ML estimates (not first-principles results)

Calculations on lanthanum yttrium carbide (LaYC4) in R-3m with ML-r²SCAN yield an electron-phonon resistivity at 300 K of 17.9 micro-ohm cm.
Calculations on the ruthenium(10-10)/1L-HfS2 contact with ML-r2SCAN+rVV10 with HSE06 band edges (remark: this method failed a lab check) yield a Schottky barrier to the conduction band of 0.56 eV.